Machine-learning estimates, not calculations

* I4/mmm NbPd3(112) on Im-3m Cs(110): estimated r2SCAN+rVV10 work of separation 1.17 J/m²
* P-3m1 TiTe2(0001) on Pm-3m SrTl(111): estimated r2SCAN+rVV10 work of separation 1.03 J/m²
* C2/m Pt3Si(11-1) on P-3m1 SnS2(0001): estimated r2SCAN+rVV10 (remark: this method failed a lab check: work of separation) work of separation 0.9 J/m²
* Fm-3m HoN (100) on top of P2<sub>1</sub>/c ZnAs<sub>2</sub> (100): estimated r2SCAN+rVV10 work of separation 0.85 J/m²
* Pm-3m ErMg (111) on top of Fm-3m HgPo (100): estimated r2SCAN+rVV10 work of separation 2.75 J/m²
* Pa-3 PdAs<sub>2</sub> (111) on top of Fm-3m Al (111): estimated r2SCAN+rVV10 work of separation 2.25 J/m²
* P-3m1 AgScSe<sub>2</sub> (10-12) on top of Pnma SrCaSi (001): estimated r2SCAN+rVV10 work of separation 1.19 J/m²
* Fd-3m MgCu<sub>2</sub> (110) on top of Pnma Ca<sub>3</sub>AsN (100): estimated r2SCAN+rVV10 (remark: this method failed a lab check: work of separation) work of separation 2.09 J/m²
* Nb(110) on SrSnO3(001) (orthorhombic perovskite structure): estimated r2SCAN+rVV10 (remark: this method failed a lab check: a work of adhesion's change between two substrates) work of separation 3.94 J/m²
* P6<sub>3</sub>/mmc V<sub>2</sub>AlC (0001) on top of Fm-3m Rb<sub>2</sub>Se (111): estimated r2SCAN+rVV10 (remark: this method failed a lab check: work of separation) work of separation 0.53 J/m²
* Pm-3m VIr<sub>3</sub> (100) on top of Fm-3m CoSi<sub>2</sub> (110): estimated r2SCAN+rVV10 work of separation 5.18 J/m²
* Im-3m Nb (110) on top of F-43m ZnSe (111)A: estimated r2SCAN+rVV10 (remark: this method failed a lab check: work of separation) work of separation 1.91 J/m²